In0.5Ga0.5As/CdS on InAs(001) was studied in ML-HSE06 with spin–orbit coupling (remark: this method failed a lab check), where its valence band step from CdS to In0.5Ga0.5As equals 1.27 eV.
C22H28Br2N4O2PdS2 (space group P-1, triclinic) was studied in ML-r²SCAN+rVV10, where its enthalpy of formation equals -0.14 eV/atom.
Within ML-r²SCAN, In2YSbO8 (space group Cmmm, orthorhombic) (remark: without LO-TO splitting) is found to have a highest optical phonon frequency at Γ of 769 cm^-1.
a-Al2O3 with a PdZr metal gate was studied in ML-r²SCAN (remark: a learned potential made the glass), where its unrelaxed work of adhesion equals 2.75 J m-2.
Within ML-r²SCAN with HSE06 band edges, a substitutional Al impurity at the Zn site (Al_Zn) in V2Zn2O7 (space group C2/c, monoclinic) (remark: further charges may be stable) is found to have a (+/0) defect level above the top of the valence band of 3.12 eV.
Within ML-r²SCAN, the Y3Si5/CdZnTe2(001) contact is found to have an interfacial energy per unit area (γ_int) of -0.09 J m-2.
Within ML-r²SCAN+rVV10, RuAl(110) on ReB2(11−20) (rhenium diboride structure) (remark: this method failed a lab check) is found to have an interfacial work of separation of 5.03 J m-2.
Within ML-r²SCAN with HSE06's shift, amorphous N58Sc42 oxide (remark: a learned potential made the glass; this method failed a lab check) is found to have an estimated Tauc band gap of 4.49 eV.
Within ML-r²SCAN, the (2 1 0) face of Ag4SiP8 (space group Fmm2, orthorhombic) is found to have an E_surf of 0.69 J m-2.
Cu2Fe2V2Nd4O13 (space group C2/m, monoclinic) was studied in ML-r²SCAN+U, where its mh* equals 4.5 m_e.
Co4Tl2O7 (space group I422, tetragonal) was studied in ML-r²SCAN, where its κL (avg., isotopically pure, 300 K, r2SCAN-BTE) equals 1.37 W/(m·K).
The (0001) face of Co3TbB2 (space group P6/mmm, hexagonal) was studied in an ML model of the study of adsorption in HSE06 (starting from r²SCAN's structures), where its HSE06 adsorption energy of S equals -2.96 eV.